# Properties predicted by machine learning for known or invented materials

LaMn2Co3Ir6 in P-6m2
functional: ML-r²SCAN
Poisson ratio: 0.312

RhTa3Hf2 in R-3m
functional: ML-r²SCAN
Poisson ratio: 0.311

CuNiBW in Amm2
functional: ML-r²SCAN
Poisson ratio: 0.296

MoMg2O5 in Cm
functional: ML-r²SCAN
Poisson ratio: 0.302

Cu2FeGe2Te3S2 in P-1
functional: ML-r²SCAN
Poisson ratio: 0.281

Pt4Sr2O9 in P-3c1
functional: ML-r2SCAN+U
Poisson ratio: 0.372

CdGa4Sb4S in R3m
functional: ML-r²SCAN
Poisson ratio: 0.260

RhLa3Cs in Pm-3m
functional: ML-r²SCAN
Poisson ratio: 0.280

SnY2N in P63/mmc
functional: ML-r²SCAN
Poisson ratio: 0.231

Au2RuMg8 in Immm
functional: ML-r²SCAN
Poisson ratio: 0.291

Ti3AlN in Pm-3m
functional: ML-r²SCAN
Poisson ratio: 0.349

Zn3AgCa2Ge4 in P-4m2
functional: ML-r²SCAN
Poisson ratio: 0.323

Ca2ScMoO6 in I4/mmm
functional: ML-r2SCAN+U
Poisson ratio: 0.289

LaSr3Sb3 in P213
functional: ML-r2SCAN+rVV10
Poisson ratio: 0.242

Fe5Sr in P6/mmm
functional: ML-r²SCAN
Poisson ratio: 0.286

ZnZr8S4 in I4/m
functional: ML-r²SCAN
Poisson ratio: 0.324

Cs2TeF6 in Fm-3m
functional: ML-r2SCAN+rVV10
Poisson ratio: 0.349

Ga3CoY3Si2 in P-62m
functional: ML-r²SCAN
Poisson ratio: 0.205

SnBiBa3O4 in P4/nmm
functional: ML-r²SCAN
Poisson ratio: 0.288

C19H17BrO2 in P21
functional: ML-r2SCAN+rVV10
Poisson ratio: 0.312

VFe10RhN6 in Pm
functional: ML-r²SCAN
Poisson ratio: 0.306

Pt3BaP in P4mm
functional: ML-r²SCAN
Poisson ratio: 0.329

Ni3GeRu3Pt in P63/mmc
functional: ML-r²SCAN
Poisson ratio: 0.323

NaMnMo2O8 in C2/c
functional: ML-r2SCAN+U
Poisson ratio: 0.280